Estimated by a model fitted to DFT

| Formula | Theory | Remark | Work of separation [J m⁻²] |
|---|---|---|---|
| R-3m RbErO2(10-14) on P63mc CdSe(11-20) | ML-predicted r2SCAN+rVV10 | - | 0.62 |
| rhombohedral CuAlO₂ (01-12) covered by L-Mg₂NF (001) | ML-predicted r2SCAN+rVV10 | - | 1.37 |
| tetragonal AgLaOS (001) covered by hexagonal Co (10-10) | ML-predicted r2SCAN+rVV10 | this method failed a lab check: work of separation | 1.71 |
| cubic ZrIr₃ (100) covered by cubic TiC (100) | ML-predicted r2SCAN+rVV10 | - | 4.01 |
| Re(0001) on TiB(101) (FeB structure) | ML-predicted r2SCAN+rVV10 | this method has passed no lab check, and failed one on pairs that react | 4.54 |
| rhombohedral CaPdF₆ (11-20) covered by trigonal SiTe₂ (01-11) | ML-predicted r2SCAN+rVV10 | this method failed a lab check: work of separation | 1.37 |
| cubic MgAl₂O₄ (110) covered by orthorhombic SrRuO₃ (100) | ML-predicted r2SCAN+rVV10 | this method failed a lab check: work of separation | 2.85 |
| rhombohedral Y₆WO₁₂ (10-11) covered by delafossite PtCoO₂ (0001) | ML-predicted r2SCAN+rVV10 | this method failed a lab check: work of separation | 2.41 |
| R-3c LaCuO3(01-12) on Pm-3m MgAu(111) | ML-predicted r2SCAN+rVV10 | - | 4.61 |
| hexagonal LaZn₅ (0001) covered by cubic Pd₁₃Te₃ (111) | ML-predicted r2SCAN+rVV10 | - | 3.75 |
| GaSe (0001) (P6₃/mmc) covered by fluorite CaF₂ (111) | ML-predicted r2SCAN+rVV10 | - | 0.32 |
| Im-3m Ra(100) on Fm-3m Rb2O(110) | ML-predicted r2SCAN+rVV10 | this method failed a lab check: work of separation | 0.66 |
| SrO-terminated SrTiO₃ (001) with a Na (110) overlayer | ML-predicted r2SCAN+rVV10 | this method failed a lab check: a work of adhesion's change between two substrates | 0.41 |
| Fm-3m LaN(100) on P63/mmc WS2(0001) | ML-predicted r2SCAN+rVV10 | - | 0.67 |
| hexagonal PtSn (10-11) covered by hexagonal MgB₂ (10-11) | ML-predicted r2SCAN+rVV10 | - | 2.44 |
| I4/mcm Ta2B(001) on P63/mmc CuScO2(11-22) | ML-predicted r2SCAN+rVV10 | this method failed a lab check: work of separation | 2.98 |
| P63/mmc Nb2GaC(0001) on C2/c LaNbO4(110) | ML-predicted r2SCAN+rVV10 | this method failed a lab check: work of separation | 1.43 |
| rock-salt LiH (100) covered by hexagonal VP (10-10) | ML-predicted r2SCAN+rVV10 | this method failed a lab check: work of separation | 0.38 |
| rhombohedral CuGaO₂ (01-12) covered by cubic Ir (110) | ML-predicted r2SCAN+rVV10 | this method failed a lab check: work of separation | 2.05 |
| cubic AgCl (110) covered by cubic CsPbF₃ (110) | ML-predicted r2SCAN+rVV10 | - | 0.46 |
| orthorhombic YSi (001) covered by body-centered tetragonal In (101) | ML-predicted r2SCAN+rVV10 | - | 1.45 |
| P63/mmc Ti2InN(0001) on Pnma BiF3(010) | ML-predicted r2SCAN+rVV10 | this method failed a lab check: work of separation | 3.48 |
| Pnnm Pd2B(110) on Immm CsS(011) | ML-predicted r2SCAN+rVV10 | this method failed a lab check: work of separation | 0.75 |
| Pnma PtSi(011) on Pnma CaH2(001) | ML-predicted r2SCAN+rVV10 | this method failed a lab check: work of separation | 1.66 |